Surrogate-model predictions

We ran ML-r2SCAN+rVV10 on Pm-3m CoAl(110) on Cmc21 Sr2Nb2O7(010) (remark: this method failed a lab check: work of separation) and found that its work of interfacial separation is 0.87 J/m².
We ran ML-r2SCAN+rVV10 on Im-3m Li(100) on P213 RuSi(110) (remark: this method failed a lab check: work of separation) and found that its work of interfacial separation is 2.59 J/m².